Estimates, from a fitted model

# ML-estimated band gap [electron volts]; ML-estimated thermal conductivity [W m⁻¹ K⁻¹]; ML-estimated melting point [K]
Li$_{0.95}$Na$_{0.05}$F 12.34 7.6 1028
As$_{2}$Se$_{2.25}$S$_{0.75}$ 1.94 1.24 596
Bi2SeI1.92Br0.08O11 3.65 0.94 854
In$_{2}$KS$_{6}$Sb 2.18 1.00 973
As$_{7}$C$_{2}$SSb$_{3}$ 1.10 1.46 711
EuSe$_{4}$Sm$_{2}$ 1.49 1.20 1834
GeLi$_{2}$MgS$_{4}$ 3.43 4.25 1183
V1.4Sb0.6Se3 0.44 1.35 1235
Bi$_{3}$Br$_{2}$LiO$_{4}$ 2.96 0.92 1040
Nb2AsSe11Br3 1.33 0.98 767
Ca$_{2.7}$Sr$_{0.3}$Lu$_{2}$S$_{5}$H$_{2}$ 2.64 2.18 1660
Ag$_{3.4}$Cu$_{0.6}$S$_{5}$Te 1.21 0.387 800
K$_{0.62}$Na$_{0.38}$Ni$_{3}$V$_{4}$H$_{8}$NO$_{16}$ 2.31 2.14 999
As$_{2}$S$_{4}$Yb 1.53 1.38 955
BaMgS$_{7}$Sb$_{2}$Si 2.38 0.66 1086
Er$_{3}$HoS$_{6}$ 2.26 1.59 1873